Neural-network predictions for known or invented materials (not simulated directly).

## AlP/Al₀.₆₂₅Ga₀.₃₇₅As₀.₀₆₂₅Sb₀.₉₃₇₅ heterostructure grown on GaSb(001)
ML-HSE06 with spin–orbit coupling results
remark: this method failed a lab check
electron barrier from the first layer into the second: 0.98 eV

## ZnGa₄Sb₄Se (R3̄, No. 148), temperature: 300
ML-r²SCAN results
mean lattice thermal conductivity with one isotope of each element at 300 K by the Boltzmann equation in r2SCAN: 10.3 W/(m K)

## Fe₂TiSn₂ (Cmce, No. 64)
ML-r²SCAN results
bulk modulus: 102 GPa

## BiAlTe₃ (P4/mmm, No. 123)
ML-r2SCAN+rVV10 results
hole mass: 0.44 m_e

## amorphous Y82Co18 oxynitride with 40% N
ML-r2SCAN with HSE06's shift results
remark: a learned potential made the glass; this method failed a lab check
estimated Tauc gap: 3.07 eV

## SrMgZr₂Pd₃Pt₄ (P4/mmm, No. 123)
ML-r²SCAN results
estimated band gap: 0.00 eV

## CaLaPd₂ (Amm2, No. 38)
ML-r²SCAN results
shear modulus: 21.5 GPa

## IrBiS (R3), temperature: 300
ML-r²SCAN results
mean lattice thermal conductivity with one isotope of each element at 300 K by the Boltzmann equation in r2SCAN: 14.0 W/(m K)